Machine-learning estimates, not calculations

Task: estimate the surrogate HSE result for Ba on C's site next to interstitial Co in 4H-SiC [P63mc].
Answer: binding energy Eb (energy cost of separating the pair) for EF at midgap 1.36 eV

Q: What does ML-predicted HSE give for the (Al_Hf–Si_O) defect complex in monoclinic HfO₂ (remark: shallow levels aren't counted)?
A: The (5+/3+) charge transition level above the VBM is 2.08 eV.